Surrogate-model predictions for possibly hypothetical materials (not simulated directly):

Within ML-r2SCAN+rVV10 with HSE06 band edges, monolayer arsenene on Co(0001) (remark: this method failed a lab check) is found to have an electron barrier of 0.7 eV.